# Surrogate-model predictions for known or invented materials (not calculations)

Q: What does ML-r2SCAN+U give for BaYCuGaO5 (P4/nmm)?
A: The in-plane electron effective mass m*ab is 0.67 m_0.

Q: What does ML-r2SCAN+U give for BaMn(AsO4)2 (P-3)?
A: The in-plane electron effective mass m*ab is 15.1 m_0.

Task: estimate the ML-DFT (r2SCAN) result for SnGe2Si (I-42d).
Answer: in-plane electron effective mass m*ab 0.150 m_0

Task: estimate the ML-r2SCAN+U result for Sc2GaCrO6 (I4/mmm).
Answer: in-plane electron effective mass m*ab 1.62 m_0